| Compound | Symmetry | System | Method | Remark | Result |
|---|---|---|---|---|---|
| Mn3Co on an amorphous ZrO2 substrate, interfacial oxygen 7 nm⁻² | - | - | ML-DFT (r2SCAN) | a learned potential made the glass; this method failed a lab check | eWF 4.73 eV |
| a-Hf0.57Al0.27Si0.16Ox | - | - | ML-r2SCAN+rVV10 | a learned potential made the glass | formation energy -3.47 eV atom⁻¹ |
| rock salt-structured BaO(001) covered by Ag(111) | - | - | ML-r2SCAN+rVV10 with HSE06 band edges | - | Schottky barrier to the conduction band 2.05 eV |
| LiNbMnAl | No. 216 | - | ML-DFT (r2SCAN) | - | formation energy -0.08 eV atom⁻¹ |
| PdK2WF6 | No. 12 | - | ML-hybrid DFT (HSE06) | - | predicted bandgap 1.67 eV |
| Na3Ca4BiIr6Pt2 | Cmcm | - | ML-DFT (r2SCAN) | - | predicted bandgap 0.00 eV |
| CsRbIn3TeBr9 | No. 82 | - | ML-r2SCAN+rVV10 | - | electron band mass 0.49 m₀ |
| Ge with an amorphous Y0.7B0.3O1.5 overlayer | - | - | ML-r2SCAN with hybrid band edges | a learned potential made the glass; this method failed a lab check | conduction band offset (CBO, the insulator relative to the semiconductor) 3.04 eV |
| C10H4N2S4 | No. 14 | - | ML-r2SCAN+rVV10 | - | mh 4.6 m₀ |
| Ca9EuAl3CoTeO4 | No. 186 | - | ML-DFT (r2SCAN) | without LO-TO splitting | highest optical phonon frequency at Γ 469 1/cm |
| CuSn2Bi3 | No. 100 | (101) slab | ML-r2SCAN+rVV10 | - | surface energy γ 0.52 J m⁻² |
| V6WCu | No. 200 | - | ML-DFT (r2SCAN) | - | Drude plasma frequency 3.13 eV |
| HfZr3Ni4F24 | No. 31 | - | ML-hybrid DFT (HSE06) | - | electronic contribution to the dielectric constant 2.28 |
| Mg2Ge3Se8 | No. 198 | (100) slab | ML-DFT (r2SCAN) | - | surface energy γ 0.23 J m⁻² |
| Zr2Ca | No. 164 | neutral calcium monovacancy (VCa), Ca-rich conditions | ML-DFT (r2SCAN) | - | E_f 1.53 eV |
| Sr3Y12Th2Sn6 | No. 65 | - | ML-DFT (r2SCAN) | - | bulk elastic modulus 47.9 GPa |